Machine-learning estimates, not calculations

We ran ML-r2SCAN+rVV10 on bcc Ta(110) grown on rhombohedral CsGeI3(11-20) (remark: this method failed a lab check: work of separation) and found that its work of separation is 1.7 J/m².
When P63/mmc Ti2AlC(0001) on I4/m Ta4N5(100) is calculated with ML-r2SCAN+rVV10, the work of separation is 4.2 J/m².
When monoclinic Ni3Sn4(100) grown on monoclinic Pt3Si(110) is calculated with ML-r2SCAN+rVV10, the work of separation is 3.1 J/m².
When AuCu3-type TmIn3(100) grown on orthorhombic Nb5B6(010) is calculated with ML-r2SCAN+rVV10, the work of separation is 3.9 J/m².
We ran ML-r2SCAN+rVV10 on rutile RuO2(100) grown on tetragonal TiAl3(112) and found that its work of separation is 4.4 J/m².
When orthorhombic RbO(011) grown on hexagonal GaN(11-20) is calculated with ML-r2SCAN+rVV10, the work of separation is 0.5 J/m².
We ran ML-r2SCAN+rVV10 on tetragonal Nb4O5(100) grown on rhombohedral NaErS2(10-14) (remark: this method failed a lab check: work of separation) and found that its work of separation is 1.6 J/m².
We ran ML-r2SCAN+rVV10 on body-centered tetragonal In(110) grown on hexagonal BaAg5(11-21) and found that its work of separation is 1.5 J/m².